Rough figures, taken from calculations and perturbed at random

formula, space group, case, functional, remark, result
wurtzite gallium mononitride, "P6₃mc, #186", Zn_Ga-S_N pair, approximate HSE06 hybrid DFT, -, E_bind for Fermi energy at the valence band edge (energy released on pairing) 0.34 eV
HfSiO₄ (hafnium(IV) silicate), "I4₁/amd, #141", Y_Hf-Si_Hf pair, approximate HSE06 hybrid DFT, -, E_bind for Si_Hf⁺ + Y_Hf⁻ ⇌ (Si_Hf-Y_Hf)⁰ (energy released on pairing) 0.2 eV
w-aluminium nitride, -, C_N-B_Al pair, approximate HSE06 hybrid DFT, -, E_bind for neutral pair from neutral constituents (energy released on pairing) 1.08 eV
alpha-quartz SiO2, P3221, F on O's site next to N on O's site, approximate HSE06 hybrid DFT, F_O–N_O(0) has rearranged away from the named sites; the host may rearrange around F_O(0), E_bind for neutral pair from neutral constituents (energy released on pairing) 5.53 eV